A fitted model's guesses for real and hypothetical materials (not simulated directly)

| compound | theory | remark | CBM of PbTiO3 relative to KTa0.5Nb0.5O3 [eV] |
|---|---|---|---|
| KTa0.5Nb0.5O3/PbTiO3 on a (001) SrTiO3 substrate | an ML model of a dielectric-dependent hybrid + SOC | this method failed a lab check | 0.25 |